Estimated by a model fitted to DFT

{"formula": "ZnSe", "case": "Mo interstitial in the 0 charge state, zinc-blende", "xc": "ML-estimated r2SCAN", "long-range migration barrier [eV]": 0.91}
{"formula": "rhombohedral LiTaO3", "case": "Be interstitial with charge +2", "xc": "ML-r2SCAN", "activation energy for migration [eV]": 1}
{"formula": "CdTe", "sg": "F-43m", "case": "Pt on interstitial sites carrying total charge +1, zinc-blende", "xc": "ML-estimated r2SCAN", "migration energy [eV]": 0.49}
{"formula": "GaSb", "sg": "F-43m", "case": "La migration by the vacancy mechanism, zinc-blende, on Ga's site, paired with a vacancy of Ga, charge -1", "xc": "estimated r2SCAN", "hopping barrier for long-range diffusion [eV]": 2.11}
{"formula": "4H-SiC", "case": "mobile interstitial P, q = 0", "xc": "ML-r2SCAN", "diffusion barrier [eV]": 1.52}
{"formula": "ZnTe", "sg": "F-43m", "case": "+2 state of the C_Te-V_Te pair, zinc-blende", "xc": "ML-estimated r2SCAN", "migration energy [eV]": 1.62}
{"formula": "CaF2", "case": "S interstitial in charge state -2, fluorite-type", "xc": "ML-HSE06", "migration barrier [eV]": 1.02}
{"formula": "C", "case": "Fe in interstitial configuration carrying total charge +2, diamond-cubic", "xc": "surrogate HSE06", "rate-limiting migration barrier [eV]": 1.89}
{"formula": "zinc-blende AlAs", "case": "Si on interstitial sites carrying total charge +4", "xc": "surrogate r2SCAN", "long-range migration barrier [eV]": 1.92}
{"formula": "Y3Al5O12", "case": "interstitial Ta atoms in charge state +2, garnet", "xc": "ML-HSE06", "diffusion barrier [eV]": 1.45}
{"formula": "InP", "case": "C(P) diffusing via V(P) in the +2 charge state, zinc-blende", "xc": "estimated r2SCAN", "kinetic barrier to long-range diffusion [eV]": 2.09}
{"formula": "In2O3", "case": "In-site P with an adjacent In vacancy [-3], bixbyite", "xc": "ML-estimated r2SCAN", "hopping barrier for long-range diffusion [eV]": 2.49}
{"formula": "ZrO2", "sg": "P42/nmc", "case": "vacancy-assisted Ge on Zr sites (with V_Zr) in charge state -4, tetragonal", "xc": "ML-predicted r2SCAN", "migration energy [eV]": 2.88}
{"formula": "SiO2", "sg": "P3221", "case": "+3 state of Br interstitial, α-quartz", "xc": "ML-r2SCAN", "rate-limiting migration barrier [eV]": 0.78}
{"formula": "MgO", "sg": "Fm-3m", "case": "C substituting O and migrating via a O vacancy, q = +2, rock-salt", "xc": "ML-predicted r2SCAN", "migration energy [eV]": 3.04}
{"formula": "zinc-blende BAs", "case": "Be_B–V_B pair [-2]", "xc": "ML-predicted HSE06", "migration barrier [eV]": 3.48}